Machine-learning estimates, not calculations

With ML-r2SCAN+rVV10, we obtain for a B2 PrCd(111)/orthorhombic lead(II) oxide (100) stack (remark: this method failed a lab check: work of separation) a work of separation of 0.98 J/m².

Calculations on Im-3m Mo(111) on P63/mmc Cd(0001) with ML-r2SCAN+rVV10 yield a work of separation of 2.41 J/m².

Calculations on a B1 erbium arsenide (100)/tetragonal ditantalum boride (001) stack with ML-r2SCAN+rVV10 yield a work of separation of 3.04 J/m².

Calculations on a Cu3Au-type HfIr3(100)/hexagonal vanadium diboride (10-11) stack with ML-r2SCAN+rVV10 yield a work of separation of 4.9 J/m².

With ML-r2SCAN+rVV10, we obtain for a cubic LaRh2(110)/matlockite-type barium hydride bromide (001) stack (remark: this method failed a lab check: work of separation) a work of separation of 0.65 J/m².

With ML-r2SCAN+rVV10, we obtain for R-3m Ti8C5(01-12) on P6/mmm TiB2(10-12) a work of separation of 4.24 J/m².

With ML-r2SCAN+rVV10, we obtain for I4/mmm VNi3(101) on P-6m2 ZrTe(11-20) a work of separation of 3.06 J/m².

With ML-r2SCAN+rVV10, we obtain for an orthorhombic Sr2Sn(001)/cubic indium phosphide (100) stack a work of separation of 1.27 J/m².

With ML-r2SCAN+rVV10, we obtain for a L12 NbRh3(100)/tetragonal Bi2OS2(001) stack (remark: this method failed a lab check: work of separation) a work of separation of 2.53 J/m².

Calculations on a cubic SrPd2(110)/cubic HoTl(100) stack with ML-r2SCAN+rVV10 yield a work of separation of 3.09 J/m².

Calculations on a film of hafnium(0001) on platinum silicide (011) with ML-r2SCAN+rVV10 (remark: this method has passed no lab check, and failed one on pairs that react) yield a work of separation of 3.8 J/m².

Calculations on a cubic lutetium titanate (100)/cubic strontium oxide (100) stack with ML-r2SCAN+rVV10 yield a work of separation of 1.4 J/m².

Calculations on a cubic TbHg(100)/monoclinic arsenic telluride (201) stack with ML-r2SCAN+rVV10 (remark: this method failed a lab check: work of separation) yield a work of separation of 2.85 J/m².

Calculations on an α-Tl(0001)/orthorhombic diniobium carbide (011) stack with ML-r2SCAN+rVV10 yield a work of separation of 1.73 J/m².

With ML-r2SCAN+rVV10, we obtain for an α-Bi2Ti4O11(201)/trigonal lanthanum oxide (0001) stack a work of separation of 1.3 J/m².

Calculations on P63/mmc Ti(0001) on F-43m SiGe(110) with ML-r2SCAN+rVV10 (remark: this method failed a lab check: work of separation) yield a work of separation of 3.57 J/m².